## amorphous Al47As29Sr24 oxynitride with 20% N
ML-DFT (r2SCAN) results
remark: a learned potential made the glass
predicted Eg (with band tails): 3.04 eV

## amorphous Al65Sc22As9Mg4 oxide
ML-DFT (r2SCAN) results
remark: a learned potential made the glass
predicted Eg (with band tails): 3.95 eV

## amorphous Ge20Si12Te68
ML-r²SCAN+D3 results
remark: a learned potential made the glass
predicted band gap Eg excluding band-tail states: 1.01 eV

## amorphous Mg73Si27 oxide
ML-hybrid DFT (HSE06) results
remark: a learned potential made the glass
predicted Eg (with band tails): 4.96 eV

## a-SiMgON (28.4 at.% Si, 10.5 at.% Mg, 48.9 at.% O and 12.2 at.% N)
ML-hybrid DFT (HSE06) results
remark: a learned potential made the glass
predicted Eg (with band tails): 4.59 eV

## a-SiAlSrTiON (16.8 at.% Si, 13.9 at.% Al, 9.2 at.% Sr, 2.1 at.% Ti, 38.3 at.% O and 19.7 at.% N)
ML-DFT (r2SCAN) results
remark: a learned potential made the glass
predicted Eg (with band tails): 2.72 eV

## a-SiTaTiON (24.8 at.% Si, 6.6 at.% Ta, 5.1 at.% Ti, 38.1 at.% O and 25.4 at.% N)
ML-DFT (r2SCAN) results
remark: a learned potential made the glass
predicted Eg (with band tails): 2.05 eV

## a-SiLaON (32.5 at.% Si, 4.4 at.% La, 46.1 at.% O and 17 at.% N)
ML-DFT (r2SCAN) results
remark: a learned potential made the glass
predicted Eg (with band tails): 3.44 eV

## amorphous Sb60Y40 oxynitride with 32% N
ML-DFT (r2SCAN) results
remark: a learned potential made the glass
predicted Eg (with band tails): 2.31 eV

## amorphous Te18Si20Ga18S44
ML-hybrid DFT (HSE06) results
remark: a learned potential made the glass
predicted band gap Eg excluding band-tail states: 2.38 eV

## a-As-Te-S-Si (35 at.% Te, 6 at.% S and 4 at.% Si, balance As)
ML-r²SCAN+D3 results
remark: a learned potential made the glass
predicted band gap Eg excluding band-tail states: 1.16 eV

## a-As-Se-Si-Te-Ge (29 at.% Se, 16 at.% Si, 15 at.% Te and 2 at.% Ge, balance As)
ML-hybrid DFT (HSE06) results
remark: a learned potential made the glass
predicted band gap Eg excluding band-tail states: 1.95 eV

## amorphous aluminum tantalum gallium oxide (Ta/(Al+Ta+Ga) = 0.41, Ga/(Al+Ta+Ga) = 0.07)
ML-DFT (r2SCAN) results
remark: a learned potential made the glass
predicted Eg (with band tails): 3.82 eV

## a-Te-Se-As-Ge-Ga (28 at.% Se, 9 at.% As, 8 at.% Ge and 7 at.% Ga, balance Te)
ML-hybrid DFT (HSE06) results
remark: a learned potential made the glass
predicted band gap Eg excluding band-tail states: 1.50 eV

## amorphous As35Si13Ge9Te43
ML-r²SCAN+D3 results
remark: a learned potential made the glass
predicted band gap Eg excluding band-tail states: 1.16 eV

## a-SiLaTaON (25.1 at.% Si, 10.8 at.% La, 2.7 at.% Ta, 37.4 at.% O and 23.9 at.% N)
ML-DFT (r2SCAN) results
remark: a learned potential made the glass
predicted Eg (with band tails): 2.98 eV

## a-As-Se-Sb (46 at.% Se and 4 at.% Sb, balance As)
ML-hybrid DFT (HSE06) results
remark: a learned potential made the glass
predicted band gap Eg excluding band-tail states: 1.99 eV

## amorphous silicon yttrium oxide (Si0.76Y0.24O1.88)
ML-hybrid DFT (HSE06) results
remark: a learned potential made the glass
predicted Eg (with band tails): 5.90 eV

## a-Se-As-Ga-Te (17 at.% As, 11 at.% Ga and 10 at.% Te, balance Se)
ML-hybrid DFT (HSE06) results
remark: a learned potential made the glass
predicted band gap Eg excluding band-tail states: 1.81 eV

## amorphous silicon aluminum strontium oxide (Al/(Si+Al+Sr) = 0.29, Sr/(Si+Al+Sr) = 0.26)
ML-hybrid DFT (HSE06) results
remark: a learned potential made the glass
predicted Eg (with band tails): 5.42 eV

## a-SiMgON (26.6 at.% Si, 13.1 at.% Mg, 48.2 at.% O and 12.1 at.% N)
ML-hybrid DFT (HSE06) results
remark: a learned potential made the glass
predicted Eg (with band tails): 4.53 eV

## a-SiLaON (33.7 at.% Si, 2.9 at.% La, 46.2 at.% O and 17.1 at.% N)
ML-hybrid DFT (HSE06) results
remark: a learned potential made the glass
predicted Eg (with band tails): 4.57 eV

## a-Ge4SiSe5
ML-hybrid DFT (HSE06) results
remark: a learned potential made the glass
predicted band gap Eg excluding band-tail states: 1.92 eV

## amorphous Ge9Ga12Se79
ML-r²SCAN+D3 results
remark: a learned potential made the glass
predicted band gap Eg excluding band-tail states: 1.46 eV